Estimates for ideal, clean interfaces

At the surrogate r²SCAN+rVV10 level, P21/m Ir4Si5(001) on Cmcm YGe(111) shows an interface separation energy of 2.45 J m⁻².

At the surrogate r²SCAN+rVV10 level, Cmcm BaCu4S3(011) on R-3m KHoS2(10-14) shows an interface separation energy of 0.86 J m⁻².

According to surrogate r²SCAN+rVV10, P42/mnm Ti2N(210) on P63/mmc YCuO2(11-20) (remark: this method failed a lab check: work of separation) has an interface separation energy of 2.18 J m⁻².

According to surrogate r²SCAN+rVV10, Fm-3m Ir(111) on Pnma YFeO3(110) (remark: this method failed a lab check: work of separation) has an interface separation energy of 1.81 J m⁻².

At the surrogate r²SCAN+rVV10 level, the TaIr3 (100) [Pm-3m]/Bi4Se3 (0001) [R-3m] interface shows an interface separation energy of 2.51 J m⁻².

According to surrogate r²SCAN+rVV10, the MoTe2 (0001) [P6_3/mmc]/La2O3 (01-11) [P-3m1] interface has an interface separation energy of 0.36 J m⁻².

At the surrogate r²SCAN+rVV10 level, the Ta3Al2C (110) [P4_132]/YSi2 (001) [I4_1/amd] interface shows an interface separation energy of 3.28 J m⁻².

According to surrogate r²SCAN+rVV10, the Ti3AlC (100) [Pm-3m]/Pt2B (0001) [P6_3/mmc] interface has an interface separation energy of 4.17 J m⁻².

According to surrogate r²SCAN+rVV10, the BAs (111)A [F-43m]/MoTe2 (0001) [P6_3/mmc] interface has an interface separation energy of 0.37 J m⁻².

At the surrogate r²SCAN+rVV10 level, the K2O (110) [Fm-3m]/CdSe (110) [F-43m] interface shows an interface separation energy of 1.12 J m⁻².

According to surrogate r²SCAN+rVV10, the Ru (10-11) [P6_3/mmc]/KLaO2 (0001) [R-3m] interface (remark: this method failed a lab check: work of separation) has an interface separation energy of 0.56 J m⁻².

According to surrogate r²SCAN+rVV10, the Nb2GaC (0001) [P6_3/mmc]/4H SiC (0001)B interface (remark: this method failed a lab check: work of separation) has an interface separation energy of 5.78 J m⁻².